Estimated by a model fitted to DFT

## ScSi(010) [Cmcm]/Ba3SnO(110) [Pm-3m] interface
ML-estimated r2SCAN+rVV10 results
work of separation: 0.7 J/m²